Estimates, from a fitted model

# ML-estimated Debye θ [kelvin]; ML-estimated highest phonon frequency [cm⁻¹]; ML-estimated volume per atom [Å³]; ML-estimated hardness [GPa]; ML-estimated bulk modulus K [gigapascals]
TbNi2GeP = 373, 380, 14.98, 5.4, 132
LaCo₂ = 212, 228, 16.89, 3.6, 95
Li₀.₃₄Ca₀.₆₆Pd₃Ru₄O₁₂ = 486, 695, 10.59, 13, 236
CuZr₅Se₈ = 258, 270, 22.2, 4.2, 81
MgP₂Ge = 400, 404, 21.9, 8, 71
Hf₂RbAs₂ = 217, 260, 24.8, 4.3, 60
CeCaSn (Pnma) = 215, 186, 31.8, 2.5, 45.5
BaNi2Sb2 (I4/mmm) = 205, 205, 22.6, 3.1, 55